The numbers that follow are not calculations or measurements: all are machine-learned estimates of what the specified method would give. Some random noise has been added.

Turning to the W(110)-on-rock salt-type NbN(110) interface carrying 12.2 atoms/nm² of H (remark: not checked against measurements), the ML-estimated r2SCAN work of separation after relaxation amounts to 2.3 J/m².
Property: bulk-to-interface segregation energy; system: the Re/SiGe(110) heterointerface hosting vanadium at an interstitial site (remark: an idealized interface); ML-estimated r2SCAN value: -2.5 eV.
With the ML-estimated r2SCAN+rVV10 functional, the separation energy per unit area (after relaxation, impurity kept on the side that minimizes the energy) for Ca(111) on TiSi(210) (FeB structure) with Al at 13.1 atoms per nm² trapped beneath the film (remark: this method has passed no lab check, and failed one on pairs that react) works out to 2.1 J/m2.
Property: work of separation; system: NiAl(110) on MoC(10-10) (tungsten carbide structure) with C at 12.2 atoms per nm² where the two meet (remark: this method has passed no lab check, and failed one on pairs that react); ML-estimated r2SCAN+rVV10 value: 2.86 J/m².
Result for the interface between Au(111) and pseudobrookite-type Ta3N5(011) containing C impurities at 8.9e14 cm⁻² (remark: not checked against measurements), ML-estimated r2SCAN level, impurity-modified work of separation: 0.3 J/m².
According to ML-estimated HSE06, the defect-pair binding energy for the first-neighbour pair formed by F on the Se sublattice and one Ni atom in an interstitial position in zinc-blende ZnSe (remark: all defects neutral) equals 0.96 eV.
Density functional theory with ML-estimated r2SCAN+rVV10 puts the film-substrate work of separation (including relaxation, with the impurity remaining on the surface where it is more stable) for Sb(0001) on β-gallia-type Al2O3(100) with F at 8.2 atoms per nm² between them (remark: this method failed a lab check: a work of adhesion's change between two substrates) at about 0.2 J/m².
The ML-estimated HSE06 result for the stepwise interstitial binding energy of Si (Fd-3m) containing an interstitial Cl atom attached to a cluster of three S substituted next to a vacancy (remark: all defects neutral) is 3.9 eV.
For the complex binding energy (sum of the two neutral formation energies minus that of the neutral pair) for an extra W atom between lattice sites captured by an empty Te lattice site in zinc-blende CdTe, the ML-estimated HSE06 value is 1.9 eV.
Entry for substitutional B on the Ti site adjacent to the Mg_Ti substitutional defect in anatase TiO2: ML-estimated HSE06 binding energy (neutral pair relative to its separate neutral parts, positive if bound) = 0.21 eV.
Going by ML-estimated r2SCAN, the best-site segregation energy (interface minus semiconductor interior) for a single Fe interstitial at the buried interface of Sr (fcc)-covered Si(111) (remark: an idealized interface) should be -1.7 eV.
For the 1NN complex of an interstitial Li atom with one Hf atom in place of a host Ge atom in Ge (Fd-3m), the pairing energy (isolated neutral defects minus neutral pair, positive if bound) expected from ML-estimated HSE06 is 0.8 eV.
The value we adopt for the ML-estimated r2SCAN dopant segregation energy (best interface site relative to the semiconductor interior, negative if the interface is preferred) of Ge on the Si sublattice in the interfacial region of amorphous Nb2O5/Si(001) (remark: an idealized interface; a learned potential made the glass) is about 0.1 eV.
Within the ML-estimated HSE06 approximation, the binding energy for a complex of a substitutional Ni atom and C on a host lattice site at nearest-neighbour separation in germanium (remark: all defects neutral) takes the value 0.1 eV.
The ML-estimated r2SCAN value of the segregation energy (final minus initial energy as the dopant leaves the semiconductor interior for the best interface site) for Sb occupying one Ge site where Gd3Si5 (AlB2 type with ordered vacancies) meets Ge(001) (remark: an idealized interface) is -2.30 eV.
